Estimated by a model fitted to DFT

hexagonal Zr3Al3C5(0001) on cubic ScPd3(100); ML-r2SCAN+rVV10; work of separation 3.8 J/m²
hexagonal Nb2AlC(0001) on cubic Si(110); ML-r2SCAN+rVV10 (remark: this method failed a lab check: work of separation); work of separation 4.3 J/m²
orthorhombic V2B3(111) on C40 TaGe2(10-11); ML-r2SCAN+rVV10; work of separation 2.9 J/m²
Fd-3m PrMg2(110) on Fm-3m TiN(100); ML-r2SCAN+rVV10; work of separation 1.7 J/m²